Machine-learning estimates, not calculations

* monoclinic HfO₂, nickel-oxygen pair (Niᵢ–Oᵢ): estimated DFT-HSE06 (remark: shallow levels aren't counted) trap level Et − Ev (1−/0) 2.89 eV